Output of a DFT surrogate for materials that may not exist (not calculations).

When CaMgRhIr (F-43m, no. 216) is calculated with ML-DFT-r2SCAN, the reflectance (λ = 650 nm) is 67 %. We ran ML-DFT-r2SCAN on Re3C2 (R-3c, no. 167) and found that its atomic volume is 11 Å³/atom. When Hf6GeTe3S2 (C2/m, no. 12) is calculated with ML-DFT-r2SCAN, the resistivity–mean free path product along the worst axis is 84 ×10⁻¹⁶ Ω m². We ran ML-r2SCAN with HSE06's shift on a-AlSiOxNy (Al:Si = 51:49, O:N = 33:67) (remark: a learned potential made the glass; this method failed a lab check) and found that its refractive index at 633 nm is 1.92.